Rough figures, taken from calculations and perturbed at random

[approximate DFT-HSE06] wurtzite GaN in P63mc, N self-interstitial adjacent to Ge substituting for Ga: binding energy of the complex (Ge_Ga• + N_i• ⇌ (Ge_Ga–N_i)••, positive if bound) = -0.91 eV
[approximate DFT-HSE06] Si-I, substitutional Sb impurity adjacent to a substitutional C impurity: binding energy of the complex (C_Si× + Sb_Si• + e⁻ ⇌ (C_Si–Sb_Si)×, positive if bound) = 0.45 eV
[approximate DFT-HSE06] wurtzite AlN in P63mc, Zr on Al's site next to a vacancy of N: binding energy of the complex (Zr_Al• + V_N•• ⇌ (Zr_Al–V_N)•••, positive if bound) = -0.36 eV